Surrogate-model predictions

| crystal | case | functional | pairing energy for In_Zr^{+1} + Ta_Zr^{+1} → (In_Zr–Ta_Zr)^{+2} (positive means attraction) [eV] |
|---|---|---|---|
| baddeleyite (zirconia) | (In_Zr–Ta_Zr) defect complex | ML-HSE06 hybrid DFT | -0.05 |